Machine-learning estimates, not calculations

- Fm-3m LiI(111)/Fm-3m GeTe(110) stack: ML-r2SCAN+rVV10 work of separation 0.29 J/m²
- P-6m2 MoP(10-10) on P213 ZrOS(100): ML-r2SCAN+rVV10 (remark: this method failed a lab check: work of separation) work of separation 1.26 J/m²